Machine-learned estimates follow: all values approximate what the named method would give, and none is a calculation or measurement. Some random noise has been added.

If you need the energy of segregation (dopant at the optimal interface site minus dopant in the semiconductor) for Zn at a site normally held by Ge at the plane of contact between Tl and Ge(001) (remark: an idealized interface), ML-predicted r2SCAN gives -0.62 eV.
For Mo at an interstitial site at the junction of TaGe2 and Si(001) (remark: an idealized interface), the interfacial dopant segregation energy at the ML-predicted r2SCAN level of theory is -1.4 eV.
Modelling the BaSi6 (relaxed from COD 8103027)/Si(001) interface with the Mg_Si substitutional defect (remark: an idealized interface) with ML-predicted r2SCAN, one finds that the segregation energy (negative when the best interface site is more stable than a site inside the semiconductor) is -2.5 eV.
At the ML-predicted r2SCAN level, the segregation energy per dopant atom for one N atom in an interstitial position at the buried interface of W2B-covered Ge(110) (remark: an idealized interface) is about -2.1 eV.
The best-site segregation energy (interface minus semiconductor interior) for interstitial Sc placed at the Rh2Si-on-SiGe(001) interface (remark: an idealized interface), according to ML-predicted r2SCAN, is -3.00 eV.
System: one As atom in place of a host Si atom at the junction of Yb (fcc) and SiGe(110) (remark: an idealized interface); functional: ML-predicted r2SCAN; minimum segregation energy (interface minus semiconductor interior, at the most favourable site): about -1.95 eV.
Next is an interface between ZrGe and Si(111) containing an extra Nb atom between lattice sites (remark: an idealized interface), where ML-predicted r2SCAN puts the segregation energy (negative when the best interface site is more stable than a site inside the semiconductor) at -1.6 eV.
The ML-predicted r2SCAN value of the solute segregation energy (energy with the dopant at its preferred interface site less that with it in the semiconductor) for the P_Si substitutional defect at the interface between NbPt2 and Si(111) (remark: an idealized interface) is -0.8 eV.
